CaMoF5 (P21/c) / ML-r²SCAN+U / energy separation to the next conduction band of the same spin 0.1 eV
CeGaF6 (Fm-3m) / ML-r²SCAN+U / energy separation to the next conduction band of the same spin 0.0 eV